{"compound": "Hf3Pd12Ag intermetallic", "space_group": "P4/mmm, no. 123", "method": "ML-r2SCAN, quasi-harmonic to first order", "mean linear thermal expansion coefficient at 300 K from r2SCAN [10⁻⁶/K]": 10.9}
{"compound": "rhodium carbide RhC2", "space_group": "Pnma, no. 62", "method": "ML-DFT (r2SCAN)", "electron-phonon resistivity at 300 K [uOhm cm]": 24.5}
{"compound": "Zn0.25Cd0.3125Mg0.4375S/ZnS0.625Se0.375 heterojunction on Zn0.5625Mg0.4375S0.625Se0.375(001)", "method": "ML-HSE06+SOC", "remark": "this method failed a lab check", "CBO (ZnS0.625Se0.375 − Zn0.25Cd0.3125Mg0.4375S) [eV]": 0.20}
{"compound": "lithium uranium sulfide Li4US4", "space_group": "C2/m, no. 12", "method": "ML-DFT (r2SCAN)", "high-frequency dielectric constant": 4.74}
{"compound": "In0.5625Al0.4375As/In0.3125Al0.6875Sb heterojunction on InP(001)", "method": "ML-HSE06+SOC", "remark": "this method failed a lab check", "CBO (In0.3125Al0.6875Sb − In0.5625Al0.4375As) [eV]": 0.43}
{"compound": "Pb3Al/a-Al2O3 stack", "method": "ML-DFT (r2SCAN)", "remark": "a learned potential made the glass", "work of adhesion Wad for rigid separation [J/m²]": 0.49}
{"compound": "Cu(001) on LaScO3(100)", "method": "ML-r2SCAN+rVV10 with HSE06 band edges", "n-type barrier height [eV]": 2.28}
{"compound": "CsSOF5", "space_group": "P1, no. 1", "method": "ML-DFT (r2SCAN)", "predicted Eg [eV]": 6.23}